Neither calculated nor measured, every value below is a machine-learned model's estimate of what the named method would find. Some random noise has been added.

The ML-predicted r2SCAN result for the interfacial segregation energy (energy at the preferred interface site, taking the semiconductor interior as zero) of a substitutional As atom at the interface of Sc3Si5 on Si(001) (remark: an idealized interface) is -1.0 eV.
In the case of a single Li interstitial in the interfacial region of Sc3Si5/Si(001) (remark: an idealized interface), the dopant segregation energy (positive if the dopant prefers the semiconductor interior to every interface site) from ML-predicted r2SCAN is 0.0 eV.
In this work, the segregation energy (dopant energy at the best interface site minus that inside the semiconductor) for the Bi_Si substitutional defect in the interfacial region of RuO2 (rutile type)/Si(001) (remark: an idealized interface) at the ML-predicted r2SCAN level is -1.4 eV.
For the BaGe (relaxed from COD 2311050)/Si(001) heterointerface hosting In substituting for Si (remark: an idealized interface), the dopant segregation energy (positive if the dopant prefers the semiconductor interior to every interface site) expected from ML-predicted r2SCAN is -1.7 eV.
For a system consisting of the Zr_i defect at the interface of Ge(001) with an overlayer of Mg (remark: an idealized interface), the ML-predicted r2SCAN segregation energy (best interface site versus semiconductor bulk, negative values favour pile-up) is -1.5 eV.
Next is Ti2In5 on Si(001) with one Sb atom in place of a host Si atom at the interface (remark: an idealized interface), where ML-predicted r2SCAN puts the segregation energy (best interface site versus semiconductor bulk, negative values favour pile-up) at -0.84 eV.
ML-predicted r2SCAN | S occupying one Si site at the interface of Si(111) with an overlayer of La (remark: an idealized interface) | dopant segregation energy (best interface site relative to the semiconductor interior, negative if the interface is preferred) | -1.8 eV
Property: dopant segregation energy (positive if the dopant prefers the semiconductor interior to every interface site); system: the Al interstitial where Al meets Si(111) (remark: an idealized interface); ML-predicted r2SCAN value: -2.8 eV.
ML-predicted r2SCAN dopant segregation energy (positive if the dopant prefers the semiconductor interior to every interface site) for As on a host lattice site at the buried interface of Sc-covered SiGe(110) (remark: an idealized interface): -1.68 eV.
Question: For substitutional In on the Si site in the interfacial region of Hf/Si(001) (remark: an idealized interface), what is the dopant segregation energy in ML-predicted r2SCAN? Answer: about -1.1 eV.
Evaluating the dopant segregation energy (positive if the dopant prefers the semiconductor interior to every interface site) for a single Al atom replacing Ge at the interface of Ir on Ge(001) (remark: an idealized interface) with ML-predicted r2SCAN gives about -1.10 eV.
Evaluating the minimum segregation energy (interface minus semiconductor interior, at the most favourable site) for Zn occupying one Si site at the Ru (hcp)/Si(111) interface (remark: an idealized interface) with ML-predicted r2SCAN gives -2.04 eV.
Applied to an interstitial Pt atom at the buried interface of amorphous Lu0.8Nb0.2O1.7-covered Ge(001) (remark: an idealized interface; a learned potential made the glass), ML-predicted r2SCAN gives the bulk-to-interface segregation energy as -0.7 eV.
Our ML-predicted r2SCAN estimate of the interface segregation energy for an interface between TaIr3 and Si(001) containing B at a site normally held by Si (remark: an idealized interface) is -0.8 eV.
